the Li-Sc-Zn compound LiSc₄Zn₅ (#12) was studied in ML-r2SCAN meta-GGA, where its estimated band gap equals 0.00 eV.
Within ML-r2SCAN+rVV10, the (150) surface of ZnBe3Se4 (Pmn21) is found to have a surface energy of 0.59 J/m².
A (1 0 0)-oriented surface of Dy₃Cu₃Sb₄ (dysprosium copper antimonide) (#220) was studied in ML-r2SCAN meta-GGA, where its surface energy equals 1.12 J/m².
Within ML-r2SCAN meta-GGA, a (11-24)-oriented surface of AgZnInF₆ (silver zinc indium fluoride) (#163) (from the bulk band edges) is found to have an ionization potential of 6.86 eV.
Within ML-r2SCAN+rVV10, quasi-harmonic to first order, Li₃NbAl₂GeTe₅ (#12) is found to have a mean linear thermal expansion at 300 K by r2SCAN of 17.4 10⁻⁶/K.
A (1 1 -1)-oriented surface of KNd(CO₃)₂ (#7) was studied in ML-r2SCAN meta-GGA, where its surface energy equals 0.54 J/m².
Within ML-r2SCAN+U, CoMn₂TiO₆ (cobalt manganese titanium oxide) (#157) is found to have a bulk modulus of 175 GPa.
A magnesium-on-sodium substitution in Na₂WO₄ (sodium tungstate) (#63) (in the growth that favours it most) was studied in ML-r2SCAN with HSE06 band edges (remark: further charges may be stable), where its formation energy with Fermi level in mid gap equals -0.03 eV.